Machine-learning estimates, not calculations

ML-predicted r2SCAN+rVV10 gives the Mo2C(101)/Li(110) interface (remark: this method has passed no lab check, and failed one on pairs that react) a work of separation of 2.5 J/m².